Approximate values from a learned model:

We ran ML-DFT-r2SCAN on NbGaV₄ (210) (space group F4̄3m) and found that its energy of hydrogen adsorption with the regularized-restored SCAN (r²SCAN) functional is -1.17 eV.
When NaPt₄Si₄ (310) (space group I4/m) is calculated with an ML model of the study of adsorption in HSE06+D4 (starting from r²SCAN's structures), the HSE06-D4 adsorption energy of OH is -1.45 eV.
We ran ML-RPBE on Mn₂Fe₇Ge₃ (112̄0) (space group P3̄m1) and found that its E_ads(N) from RPBE is -0.93 eV.
We ran ML-RPBE on VNb₄C₄ (001) (space group C2/m) and found that its E_ads(N) from RPBE is -1.99 eV.
We ran an ML model of the study of adsorption in HSE06+D4 (starting from r²SCAN's structures) on LuTi₉N₉ (110) (space group P1̄) and found that its HSE06+D4 adsorption energy of oxygen is -2.43 eV.
When LaZn₃In (0001) (space group P3̄m1) is calculated with ML-DFT-r2SCAN, the energy of oxygen adsorption with the regularized-restored SCAN (r²SCAN) functional is -1.32 eV.
We ran an ML model of the study of adsorption in HSE06 (starting from r²SCAN's structures) on CoNiCuGe (211) (space group F4̄3m) and found that its fluorine adsorption energy calculated with the HSE06 hybrid functional is -0.53 eV.
We ran ML-DFT-r2SCAN on ScNiZn (112̄1) (space group P6̄2m) and found that its energy of chlorine adsorption with the regularized-restored SCAN (r²SCAN) functional is -2.53 eV.
When Ba₃Mg₆Ge₂Bi₅ (112̄3) (space group P312) is calculated with ML-RPBE, the RPBE Ead(CH₃) is 0.61 eV.
When ScRhIn (130) (space group Cmcm) is calculated with ML-BEEF-vdW, on RPBE's structures, the BEEF-vdW-computed energy of adsorption for CO is -1.52 eV.
We ran ML-DFT-r2SCAN on the (001) surface of Ca3Al2O6 (space group I4/mmm) and found that its energy of hydrogen adsorption with the regularized-restored SCAN (r²SCAN) functional is 1.22 eV.
We ran an ML model of the study of adsorption in HSE06 (starting from r²SCAN's structures) on Er₂SiAs₃W₃ (113̄) (space group P2₁/c) and found that its CO adsorption energy (HSE06) is -2.16 eV.
When FeCo₂Al₄ (101) (space group I4/mmm) is calculated with an ML model of the study of adsorption in HSE06+D4 (starting from r²SCAN's structures), the HSE06+D4 adsorption energy of sulfur is -2.42 eV.
We ran an ML model of the study of adsorption in HSE06+D4 (starting from r²SCAN's structures) on TaCo (010) (space group Cmmm) and found that its HSE06+D4 adsorption energy of nitrogen is -2.09 eV.
We ran ML-RPBE on VNb₄In₃ (001) (space group Pmmn) and found that its E_ads(S) from RPBE is -1.14 eV.
We ran ML-RPBE on RbAu₃Al₄ (001) (space group P4/mmm) and found that its RPBE Ead(CO) is -0.18 eV.